Surrogate-model predictions

CuInS₂(110) on a ZrOS(110) substrate by surrogate r2SCAN+rVV10 → work of separation 1.17 J/m²
C2/c Cu6Sn5(110) on Cc Cu2SiSe3(010) by surrogate r2SCAN+rVV10 (remark: this method failed a lab check: work of separation) → work of separation 0.95 J/m²
ZrAl₃(001) on a LiI(100) substrate by surrogate r2SCAN+rVV10 (remark: this method failed a lab check: work of separation) → work of separation 0.29 J/m²
CuPd(110) deposited on TiSi₂(001) (C54 type) by surrogate r2SCAN+rVV10 (remark: this method has passed no lab check, and failed one on pairs that react) → work of separation 3.77 J/m²